A fitted model's guesses for real and hypothetical materials

At the ML-RPBE level, the (001) Hf3 In18 Pt1 Zn2 surface (Pmm2) shows an E_ads(O) from RPBE of 0.15 eV.